Compound	Symmetry	Case	Theory	Remark	Result
P-6m2 NbN(10-10) on Fm-3m Au(111), fit 4	-	-	ML-r²SCAN+rVV10	this method failed a lab check	work of separation 1.34 J/m²
PbSrGe₂O₆	I4mm	-	ML-r²SCANh	-	static dielectric constant 26.3
non-crystalline iron-germanium-boron (71 at.% Fe, 10 at.% Ge and 19 at.% B)	-	-	ML-r²SCAN	a learned potential made the glass; the modulus is about 15% above a fully relaxed glass's	Young's modulus 158 GPa
AgGeP	Cc	-	ML-r²SCAN+rVV10	-	formation energy 0.02 eV per atom
Mn3Ta2Ga3	P63/mcm	(11-22) surface	ML-r²SCAN	-	surface energy 1.91 J/m²
C8H15N3O3S	P-1	(10-1) surface	an ML model of the study of adsorption in HSE06+D4 (starting from r²SCAN's structures)	-	adsorption energy of O by HSE06+D4 2.50 eV
ZrNi/AlN(10-10) interface	-	-	ML-r²SCAN	-	interface energy 1.59 J/m²
AlSb/InAs₀.₈₁₂₅P₀.₁₈₇₅ heterojunction, (001) orientation, at the in-plane lattice constant of InAs	-	-	ML-HSE06 + spin-orbit coupling	this method failed a lab check	hole barrier from the first layer into the second 0.29 eV
GaCaAgTe₃(40-1)	Cm	-	ML-r²SCAN+rVV10	-	ionization energy 5.18 eV
germanium-antimony-selenium-sulfur glass (59 at.% Ge, 21 at.% Sb, 5 at.% Se and 15 at.% S)	-	-	ML-r²SCAN+D3	a learned potential made the glass	formation energy -0.03 eV/atom
Ni₂Si/Cd₂SeTe(110) interface	-	-	ML-r²SCAN	-	interface energy 1.47 J/m²
Ta₃La₂P₇Br₈(001)	P2₁/m	-	ML-r²SCAN	-	ionization energy 5.33 eV